# Properties predicted by machine learning for possibly hypothetical materials (not first-principles results)

Formula & Space group & Functional & Refractive index nc at 589 nm \\
\hline
NaGeON & Pca21 & ML-r2SCAN shifted to the HSE06 gap & 1.85 \\
Ba3Ca3MgZn2As6 & No. 107 & ML-r2SCAN shifted to the HSE06 gap & 3.66 \\
LaTi3O6 & No. 11 & ML-r2SCAN+U shifted to the HSE06 gap & 2.51 \\
RbKCs2Li12Si4O16 & No. 87 & ML-r2SCAN shifted to the HSE06 gap & 1.64 \\
Tl2CdGeS4 & No. 121 & ML-r2SCAN shifted to the HSE06 gap & 3.04 \\
Sr3CoTe2O9 & No. 164 & ML-r2SCAN+U shifted to the HSE06 gap & 2.50 \\
AgInAs2Se6 & No. 163 & ML-r2SCAN shifted to the HSE06 gap + spin-orbit coupling & 3.18 \\
NpOCl & No. 129 & ML-r2SCAN shifted to the HSE06 gap & 2.15 \\
N6H3Cl3O2 & No. 19 & ML-r2SCAN+rVV10 shifted to the HSE06 gap & 1.76 \\
BaTeS3 & No. 33 & ML-r2SCAN+rVV10 shifted to the HSE06 gap & 3.07 \\
Sc3CoO6 & Cmc21 & ML-r2SCAN+U shifted to the HSE06 gap & 2.24 \\
Sr2ZnSi2OS6 & No. 113 & ML-r2SCAN shifted to the HSE06 gap & 2.10 \\
NaCrF5 & Imma & ML-r2SCAN shifted to the HSE06 gap & 1.54 \\
NiV3O9 & P1 & ML-r2SCAN+U shifted to the HSE06 gap & 2.41 \\
EuGdV2O8 & I-4m2 & ML-r2SCAN shifted to the HSE06 gap & 2.11 \\
BaSeS3 & No. 33 & ML-r2SCAN+rVV10 shifted to the HSE06 gap & 2.86 \\
Nd2VGa3CoO13 & No. 1 & ML-r2SCAN+U+rVV10 shifted to the HSE06 gap & 2.53 \\
La2Zn4ThO4S5 & No. 115 & ML-r2SCAN shifted to the HSE06 gap & 2.31 \\
KAl2SbO6 & No. 146 & ML-r2SCAN shifted to the HSE06 gap & 1.71 \\
CsSnPuS3 & Cmcm & ML-r2SCAN+rVV10 shifted to the HSE06 gap & 2.76 \\
K2BiPuO6 & R-3 & ML-r2SCAN shifted to the HSE06 gap & 3.16 \\
Fr2IF & P4/nmm & ML-r2SCAN+rVV10 shifted to the HSE06 gap & 1.74 \\
MgGa2S4 & C2/c & ML-r2SCAN shifted to the HSE06 gap & 2.37 \\
Ag2NpCl5F & No. 107 & ML-r2SCAN+rVV10 shifted to the HSE06 gap & 1.89 \\
Sc2SnSe4 & No. 111 & ML-r2SCAN+rVV10 shifted to the HSE06 gap & 3.58 \\
KAg2AsO4 & I-42m & ML-r2SCAN shifted to the HSE06 gap & 1.89 \\
NaCsB2Cl8 & No. 148 & ML-r2SCAN shifted to the HSE06 gap + spin-orbit coupling & 1.66 \\
Mg2SnGe5Se12 & No. 149 & ML-r2SCAN+rVV10 shifted to the HSE06 gap & 3.11 \\
CsMg2NpCl8 & No. 148 & ML-r2SCAN+rVV10 shifted to the HSE06 gap & 1.66 \\
Zn5Ga10Se12S8 & I-42m & ML-r2SCAN+rVV10 shifted to the HSE06 gap & 2.68 \\
MgRuO3 & No. 6 & ML-r2SCAN shifted to the HSE06 gap & 3.35 \\
Tl3PbCl5 & P41 & ML-r2SCAN+rVV10 shifted to the HSE06 gap & 2.28 \\